Values estimated by a neural network for possibly hypothetical materials:

crystal  symmetry  system  theory  remark  result
C$_{8}$H$_{8}$N$_{2}$OS  #2  V$_{\mathrm{O}}$ migration, ion charge: -2, path: the easiest  ML-HSE06 on a learned potential's paths  -  migration barrier 1.1 eV
Sr8ZrTi7O24  R3  -  ML-r2SCAN meta-GGA  -  electronic permittivity 5.2
amorphous Ge36Te45Se19  -  -  ML-r2SCAN with HSE06's shift  a learned potential made the glass; this method failed a lab check  estimated Tauc gap 0.6 eV
ordered Sn$_{0.5}$Ge$_{0.5}$Se$_{2}$  #82  carriers: electrons  ML-HSE06 with spin-orbit coupling where it matters, over all directions  -  mean electron effective mass 0.4 m_e
La  P63/mmc  dilute Sr solute  ML-r2SCAN meta-GGA  -  heat of solution from its element 0.4 eV
InWN$_{3}$  #161  -  an ML model of an optimally tuned hybrid with spin-orbit coupling  -  estimated band gap 1.8 eV
ZnSO$_{4}$ (zinc sulfate)  #62  -  ML-r2SCAN meta-GGA  -  hole mass 2.4 m_e
La$_{2}$AlGe  #38  -  ML-r2SCAN meta-GGA  -  estimated band gap 0.0 eV